Machine-learning estimates, not calculations

According to ML-HSE06 hybrid DFT, an As–vacancy defect pair (AsO–VHf) in m-HfO2 (remark: shallow levels aren't counted) has a (+3/+1) thermodynamic transition level above the valence band edge of 2.61 eV.